About these data: all values are estimated by a machine-learned model of the named method and are neither calculated nor measured. Some random noise has been added.

When a pair made of Se incorporated on the Ge sublattice and an interstitial vanadium atom in zinc-blende Si0.5Ge0.5 (atomically ordered alloy) is treated with ML-HSE06 hybrid DFT, the binding energy (positive if they attract) (between neutral defects) is about 1.1 eV.
Evaluating the binding energy for neutral defects (isolated defects minus complex) for the Hf-Zr pair (Hf(Ge)–Zr(Ge)) in germanium with ML-HSE06 hybrid DFT gives 1.7 eV.
For the O-Zr pair (OSi–ZrGe) in zincblende Si0.5Ge0.5 (ordered alloy), the binding energy of the complex for neutral defects (energy cost of separating the pair) at the ML-HSE06 hybrid DFT level of theory is 3.4 eV.
For reference, the ML-HSE06 hybrid DFT binding energy (positive if they attract) (between neutral defects) for a cobalt interstitial defect next to a palladium interstitial defect in diamond cubic Si (Fd-3m, no. 227) is 1.1 eV.
System: a nearest-neighbor Ag_i–Mn_i pair in zinc blende Si0.5Ge0.5 (F-43m, ordered alloy structure); functional: ML-HSE06 hybrid DFT; binding energy (positive if they attract) (between neutral defects): about 0.8 eV.
[ML-HSE06 hybrid DFT] The overall binding energy for a complex of one vacancy and one Mg and three Zn on adjoining lattice sites in diamond-cubic Ge (remark: all defects neutral) is 3.8 eV.
For a defect pair of an O substitutional on Ge and B at an interstitial site (O(Ge)–B(i)) in zinc blende SiGe (F-43m, compositionally ordered alloy), we find the ML-HSE06 hybrid DFT binding energy (> 0 is attractive) for neutral pair from neutral constituents to be about 3.89 eV.
Estimated E_bind (isolated defects minus complex) for neutral defects for the Fe–Au complex (Fe_i–Au_Si) in zinc-blende SiGe (ordered alloy phase) (ML-HSE06 hybrid DFT): about 0.9 eV.
When substitutional In neighboring substitutional Sc in silicon is treated with ML-HSE06 hybrid DFT, the binding energy (positive if they attract) (between neutral defects) is about 0.6 eV.
